Machine-learning estimates for possibly hypothetical materials (not first-principles results):

Formula & Symmetry & Functional & Remark & Result \\
\hline
a-Ge$_{32}$As$_{21}$S$_{47}$ (at.%) & - & ML-r2SCAN+rVV10 & a learned potential made the glass & Young's modulus E 26.7 GPa \\
a-(SnO$_{2}$)$_{0.533}$(GeO$_{2}$)$_{0.207}$(ZnO)$_{0.174}$(In$_{2}$O$_{3}$)$_{0.087}$ & - & ML-r2SCAN+rVV10 & a learned potential made the glass & ΔE$_{f}$ -1.73 eV/atom \\
triclinic Na$_{3}$Al$_{4}$InP$_{9}$ & P1 & ML-r2SCAN+rVV10 & - & shear modulus μ 25.8 GPa \\
Sc3AgN & I4/mcm & ML-r2SCAN & - & K$_{0}$ 113 GPa \\